ML estimates for materials that may not exist (not simulated directly).

ML-RPBE run on V2O5 in C2/c, (111) surface finished: DFT-RPBE adsorption energy E_ads of N = 2.31 eV
ML-r²SCAN+rVV10 run on Al35.8Hf2.4Si1.2O60.7 glass (remark: a learned potential made the glass) finished: modulus of elasticity = 160 GPa
ML-r²SCAN run on amorphous Al44Si42Ta14 oxynitride with 35% N (remark: a learned potential made the glass) finished: formation energy per atom = -2.27 eV/atom
ML-r²SCAN run on tetragonal Li8HfAs4 in P42mc finished: r2SCAN-calculated ε_inf = 6.88